Rough figures, taken from calculations and perturbed at random.

This section concerns the sodium–vacancy complex (NaCu–VO) in cuprite (red copper oxide), whose pairing energy (Fermi level in the middle of the gap, energy cost of separating the pair) in approximate HSE06 is about -0.30 eV.
Within the approximate r2SCAN approximation, the activation energy of diffusion for the tin–vacancy pair moving on the niobium sublattice in Nb (columbium) (No. 229, bcc) takes the value about 3.2 eV.
Density functional theory with approximate r2SCAN puts the minimum segregation energy for the Cd impurity in HCP Co at T = 400 K at about -0.4 eV.
For interstitial Cu at the GaP/Si(001) interface (impurity sheet density 1.69×10¹⁴ cm⁻²), we find the approximate r2SCAN E_seg (from bulk Si) to be about -0.01 eV.
Next is the antimony–vacancy complex (SbGe–VGe) in tetragonal germanium(IV) oxide (remark: the host may rearrange around Sb_Ge–v_Ge(0); v_Ge(0) can rearrange into a lower defect; the host may rearrange around v_Ge(0); v_Ge can rearrange into a lower defect), where approximate HSE06 puts the pairing energy (neutral defects, energy cost of separating the pair) at about 3.01 eV.
